Estimated by a model fitted to DFT

compound & theory & remark & work of separation W$_{sep}$ [J/m²] \\
\hline
I4/mmm In(101) on R-3m MgB9N(0001) & ML-estimated r²SCAN+rVV10 & this method failed a lab check: work of separation & 1.28 \\
Pnma SrRuO3(010) on I-4 ZnIn2Se4(001) & ML-estimated r²SCAN+rVV10 & this method failed a lab check: work of separation & 1.61 \\
cubic SrSe(100) deposited on orthorhombic Rb$_2$PtS$_2$(001) & ML-estimated r²SCAN+rVV10 & - & 0.27 \\
rhombohedral Ti$_5$Al$_2$C$_3$(0001) deposited on rhombohedral RbHoS$_2$(0001) & ML-estimated r²SCAN+rVV10 & this method failed a lab check: work of separation & 0.34 \\
Pm-3m YbHg(110) on Pm-3n Nb3Pt(110) & ML-estimated r²SCAN+rVV10 & - & 3.04 \\
hexagonal Zr$_5$Si$_3$(0001) deposited on rhombohedral RbLuSe$_2$(0001) & ML-estimated r²SCAN+rVV10 & this method failed a lab check: work of separation & 0.81 \\
hexagonal Pd$_2$Ge(10-10) deposited on monoclinic Bi$_2$O$_3$(010) & ML-estimated r²SCAN+rVV10 & this method failed a lab check: work of separation & 0.7 \\
CuZn(110) on MoN(10−11) (δ-MoN structure) & ML-estimated r²SCAN+rVV10 & this method has passed no lab check, and failed one on pairs that react & 2.91 \\
hexagonal Co(0001) deposited on hexagonal ZrNi$_3$(0001) & ML-estimated r²SCAN+rVV10 & - & 4.08 \\
NaCl-type ThGe(100) deposited on orthorhombic Cu$_3$Sn(021) & ML-estimated r²SCAN+rVV10 & - & 2.11 \\
cubic HoTl(111) deposited on hexagonal Zn(0001) & ML-estimated r²SCAN+rVV10 & - & 1.81 \\
P21/m HfTe3(001) on Pm-3m KMgH3(110) & ML-estimated r²SCAN+rVV10 & this method failed a lab check: work of separation & 0.33 \\